Surrogate-model predictions for real and hypothetical materials.

We ran ML-r2SCAN on the (11-22) facet of NaCuMgF6 (P312, no. 149) and found that its E_vac − E_VBM is 8.60 eV.
When the (110) surface of MgCd2As2 (Ibca) is calculated with ML-r2SCAN, the E_vac − E_VBM is 4.66 eV.
We ran ML-r2SCAN on the (0001) facet of Ba2CaV2O8 (R-3m, no. 166) and found that its E_vac − E_VBM is 4.82 eV.
We ran ML-r2SCAN+rVV10 on the (100) facet of SnGeN2 (Pna2_1, no. 33) and found that its E_vac − E_VBM is 4.92 eV.
When the (010) facet of Nd2ZnTiO6 (P2_1/c, no. 14) is calculated with ML-r2SCAN (remark: 4f levels left out), the E_vac − E_VBM is 6.21 eV.
When the (100) facet of MgInAlSe4 (Pnma, no. 62) is calculated with ML-r2SCAN+rVV10, the E_vac − E_VBM is 6.43 eV.
When the (010) surface of Zn4In2P3I5 (Pmm2) is calculated with ML-r2SCAN+rVV10, the E_vac − E_VBM is 5.67 eV.
When the (10-3) facet of K4NaNb5O15 (Pm, no. 6) is calculated with ML-r2SCAN, the E_vac − E_VBM is 5.87 eV.
When the (101) facet of TaBr4 (C2/m, no. 12) is calculated with ML-r2SCAN+rVV10, the E_vac − E_VBM is 6.10 eV.
We ran ML-r2SCAN+rVV10 on the (101) facet of Ba3Ta2Se9 (P2_1/c, no. 14) and found that its E_vac − E_VBM is 4.77 eV.
We ran ML-r2SCAN+rVV10 on the (001) facet of Na2Mo3Se4 (P-1, no. 2) and found that its E_vac − E_VBM is 3.13 eV.
We ran ML-r2SCAN on the (01-12) facet of SrCdO2 (P3_121, no. 152) and found that its E_vac − E_VBM is 4.60 eV.
When the (100) facet of Ra4FeSbO8 (P2_1/c, no. 14) is calculated with ML-r2SCAN+U, the E_vac − E_VBM is 2.97 eV.
When the (20-3) facet of Na3SnSi3O9F (C2/m, no. 12) is calculated with ML-r2SCAN, the E_vac − E_VBM is 6.03 eV.
When the (010) surface of AuGaO2 (Ibam) is calculated with ML-r2SCAN, the E_vac − E_VBM is 5.11 eV.
When the (01-18) facet of MgPo (R-3m, no. 166) is calculated with ML-r2SCAN+rVV10, the E_vac − E_VBM is 4.89 eV.